# Neural-network predictions for known or invented materials (not simulated directly)

ML-DFT-r2SCAN predicts that Sc17RuMo3O36 (space group P1) (remark: without LO-TO splitting) has a highest zone-center phonon frequency of 792 cm-1.

ML-r2SCAN+rVV10 gives La3ScSe6 (space group Cmc21) (remark: without LO-TO splitting) a highest zone-center phonon frequency of 271 cm-1.

ML-DFT-r2SCAN predicts that BaVSb2 (space group Cmce) (remark: without LO-TO splitting) has a highest zone-center phonon frequency of 262 cm-1.

ML-r2SCAN+rVV10 predicts that Pr2PdSnO7 (space group Imma) (remark: without LO-TO splitting) has a highest zone-center phonon frequency of 682 cm-1.

ML-DFT-r2SCAN gives SrLaMnN4 (space group P2_1/m) (remark: without LO-TO splitting) a highest zone-center phonon frequency of 929 cm-1.

ML-r2SCAN+U predicts that Ba4CoNbO8 (space group Cmmm) (remark: without LO-TO splitting) has a highest zone-center phonon frequency of 719 cm-1.

ML-DFT-r2SCAN gives BaF2 (space group Fm-3m) (remark: without LO-TO splitting) a highest zone-center phonon frequency of 254 cm-1.

ML-DFT-r2SCAN predicts that AgScO2 (space group P6_3/mmc) (remark: without LO-TO splitting) has a highest zone-center phonon frequency of 667 cm-1.

ML-DFT-r2SCAN predicts that MgSi(PO4)2·4H2O (space group P-1) (remark: without LO-TO splitting) has a highest zone-center phonon frequency of 3703 cm-1.

ML-r2SCAN+U predicts that MnGaGeO5 (space group Pnnm) (remark: without LO-TO splitting) has a highest zone-center phonon frequency of 912 cm-1.

ML-r2SCAN+rVV10 gives MgGaAlTeSe3 (space group P1) (remark: without LO-TO splitting) a highest zone-center phonon frequency of 360 cm-1.

ML-DFT-r2SCAN gives Pd2B (space group I4/mcm) (remark: without LO-TO splitting) a highest zone-center phonon frequency of 497 cm-1.

ML-DFT-r2SCAN gives Ba3Y6TiGe2O18 (space group Cmc2_1) (remark: without LO-TO splitting) a highest zone-center phonon frequency of 817 cm-1.

ML-DFT-r2SCAN predicts that Ba8ZnSn7O16 (space group Cm) (remark: without LO-TO splitting) has a highest zone-center phonon frequency of 655 cm-1.

ML-r2SCAN+rVV10 gives CsNaCaCoAs2 (space group P-62m) (remark: without LO-TO splitting) a highest zone-center phonon frequency of 260 cm-1.

ML-DFT-r2SCAN predicts that ZnH3 (space group R-3c) (remark: without LO-TO splitting) has a highest zone-center phonon frequency of 2273 cm-1.

ML-DFT-r2SCAN gives Cs4BaSrP4O14 (space group C2/c) (remark: without LO-TO splitting) a highest zone-center phonon frequency of 1159 cm-1.

ML-r2SCAN+U gives Na2Pu2O7 (space group C2/m) (remark: without LO-TO splitting) a highest zone-center phonon frequency of 774 cm-1.

ML-DFT-r2SCAN predicts that Eu7Hf7SbTe23Se6 (space group P-6m2) (remark: without LO-TO splitting) has a highest zone-center phonon frequency of 202 cm-1.

ML-DFT-r2SCAN gives Pb3HfO5 (space group P2_1) (remark: without LO-TO splitting) a highest zone-center phonon frequency of 695 cm-1.

ML-DFT-HSE06 predicts that MnAg4Pd3O8 (space group P21/c) (remark: without LO-TO splitting) has a highest zone-center phonon frequency of 640 cm-1.

ML-DFT-r2SCAN predicts that Na4TeO20 (space group Pnma) (remark: without LO-TO splitting) has a highest zone-center phonon frequency of 1392 cm-1.

ML-DFT-r2SCAN gives BaSr3SeO5 (space group Pmn2_1) (remark: without LO-TO splitting) a highest zone-center phonon frequency of 628 cm-1.

ML-r2SCAN+rVV10 predicts that Ca3GdScS6 (space group R-3c) (remark: without LO-TO splitting) has a highest zone-center phonon frequency of 360 cm-1.

ML-DFT-r2SCAN predicts that HfAs2O7 (space group P2_12_12_1) (remark: without LO-TO splitting) has a highest zone-center phonon frequency of 1041 cm-1.

ML-DFT-r2SCAN predicts that orthorhombic PbZrO3 (remark: without LO-TO splitting) has a highest zone-center phonon frequency of 780 cm-1.

ML-DFT-HSE06 predicts that byströmite (MgSb2O6) (remark: without LO-TO splitting) has a highest zone-center phonon frequency of 816 cm-1.

ML-DFT-r2SCAN predicts that GdSiBi2O6F (space group R3m) (remark: without LO-TO splitting) has a highest zone-center phonon frequency of 919 cm-1.

ML-DFT-r2SCAN predicts that V2O5 (space group P-1) (remark: without LO-TO splitting) has a highest zone-center phonon frequency of 1055 cm-1.

ML-DFT-r2SCAN predicts that SrCaIn2Si2N6 (space group P1) (remark: without LO-TO splitting) has a highest zone-center phonon frequency of 911 cm-1.

ML-DFT-HSE06 predicts that CaDy2S4 (space group I4_1/amd) (remark: without LO-TO splitting) has a highest zone-center phonon frequency of 332 cm-1.

ML-r2SCAN+rVV10 gives Ca2LaIn3SiS10 (space group P-1) (remark: without LO-TO splitting) a highest zone-center phonon frequency of 542 cm-1.